Learned estimates of DFT results (not calculations).

ML-r2SCAN+rVV10 run on amorphous Zr40Hf25Si18Sn17 oxide (remark: a learned potential made the glass) finished: volumetric mass density = 6.07 g/cm^3
ML-r2SCAN+rVV10 with HSE06 band edges run on orthorhombic Pd3Te2 (010) on cubic CrN (100) (remark: this method failed a lab check) finished: Schottky barrier to the conduction band = 0.61 eV